Calculated results with some random noise added

At the approximate DFT-HSE06 level, a carbon monovacancy complexed with a germanium dopant on a silicon site in 4H-SiC (P6₃mc) shows a binding energy (Fermi level at the valence band maximum, positive if bound) of 0.48 eV.

At the approximate DFT-HSE06 level, C on O's site next to interstitial H in monoclinic HfO2 (P21/c) (remark: C_O–H_i(+5) may not be converged) shows a (3+/5+) thermodynamic transition level above the valence band edge of 1.79 eV.

According to approximate DFT-HSE06, an oxygen monovacancy complexed with a calcium dopant on an aluminum site in alpha-Al₂O₃ has a binding energy (neutral defects, positive if bound) of 5.05 eV.

According to approximate DFT-HSE06, a hydrogen interstitial complexed with a strontium dopant on a zirconium site in m-ZrO₂ (remark: the host may rearrange around Sr_Zr(0)) has a binding energy (neutral defects, positive if bound) of 4.8 eV.